Estimated by a model fitted to DFT

ML-HSE predicts that the Si-F pair (Si_{O}–F_{O}) in c-indium sesquioxide has an E_bind (Fermi energy at mid-gap, energy released on pairing) of -0.94 eV.
ML-estimated HSE predicts that the H-Re pair (Hᵢ–Re_{Al}) in α-aluminium oxide (R3̄c) has an E_bind (Re_{Al} (q = +2) + Hᵢ (q = +1) → (Re_{Al}-Hᵢ) (q = +3), energy released on pairing) of -0.71 eV.
ML-r²SCAN predicts that Br migration by the interstitial mechanism in La2O3 (P-3m1) (hexagonal, charge -1) has a migration barrier of 0.98 eV.
surrogate HSE predicts that the Al-Hf pair (Alᵢ–Hf_{Al}) in 2H-aluminium nitride has an E_bind (Hf_{Al} (q = +1) + Alᵢ (q = +2) → (Hf_{Al}-Alᵢ) (q = +3), energy released on pairing) of -0.51 eV.
ML-estimated HSE predicts that the C-Be pair (C_{O}–Be_{Ge}) in rutile germanium oxide (remark: shallow levels aren't counted) has a transition level ε(−2/−3) measured from the VBM of 3.58 eV.
ML-HSE gives Al on Si's site next to Mn on Si's site in diamond cubic Si (Fd-3m) an E_bind (Al_{Si} (q = -1) + Mn_{Si} (q = +1) → (Al_{Si}-Mn_{Si}) (q = 0), energy released on pairing) of 0.81 eV.
ML-HSE gives the Na-Cu pair (Naᵢ–Cu_{Hf}) in baddeleyite-type hafnium dioxide (remark: shallow levels aren't counted) a transition level ε(+2/+1) measured from the VBM of 0.15 eV.
ML-HSE gives the Na-Al pair (Naᵢ–Al_{Si}) in β-trisilicon tetranitride (remark: shallow levels aren't counted) a transition level ε(0/−2) measured from the VBM of 5.33 eV.
surrogate HSE gives the Sc-Be pair (Sc_{Zn}–Be_{Zn}) in cubic zinc(II) sulfide (remark: shallow levels aren't counted) a transition level ε(+1/0) measured from the VBM of 3.11 eV.
ML-predicted HSE gives the Li-Bi pair (Liᵢ–Bi_{Ge}) in germanium-I an E_bind (neutral pair from neutral constituents, energy released on pairing) of 0.06 eV.
ML-predicted HSE predicts that the Na-Mo pair (Naᵢ–Mo_{Ga}) in α-gallium(III) nitride (remark: shallow levels aren't counted) has a transition level ε(+2/+1) measured from the VBM of 1.98 eV.
ML-r²SCAN predicts that Sb migration by the interstitial mechanism in AlAs (F-43m) (zinc-blende, charge -1) has a migration barrier of 1.02 eV.